Estimated by a model fitted to DFT

Formula, Functional, Remark, Work of separation W_sep [J/m^2]
Fm-3m ErSb(100) on F-43m DyNiSb(110), surrogate r2SCAN+rVV10, this method failed a lab check: work of separation, 1.5
Pm-3m NbO(100) on Pnnm In4Se3(010), surrogate r2SCAN+rVV10, this method failed a lab check: work of separation, 1.08
Ti₅Se₄ (110)/Rb₂SnCl₆ (100), surrogate r2SCAN+rVV10, this method failed a lab check: work of separation, 0.37
Al (100)/SrCu₂O₂ (101), surrogate r2SCAN+rVV10, this method failed a lab check: work of separation, 1.37
Fm-3m Au(110) on Pm-3m NiAl(111), surrogate r2SCAN+rVV10, -, 3.17
I41/amd Zr9S2(101) on Cmcm CaTi2O4(001), surrogate r2SCAN+rVV10, -, 2.44
AgMg (110)/Mo₅Si₃ (101) (W5Si3 type) stack, surrogate r2SCAN+rVV10, "this method has passed no lab check, and failed one on pairs that react", 2.43
AgMg (110)/O-terminated PtCoO₂ (0001) (delafossite type) stack, surrogate r2SCAN+rVV10, "this method has passed no lab check, and failed one on pairs that react", 3.86
Pt (001)/PbWO₄ (101) (scheelite type) stack, surrogate r2SCAN+rVV10, this method failed a lab check: a work of adhesion's change between two substrates, 0.85
VTc (110)/TiRu (111), surrogate r2SCAN+rVV10, -, 4.66
SnSe₂ (0001)/Ba₃MgNb₂O₉ (0001), surrogate r2SCAN+rVV10, -, 0.47
Fm-3m RaF2(111) on P21/m PbTi3O7(001), surrogate r2SCAN+rVV10, -, 1.72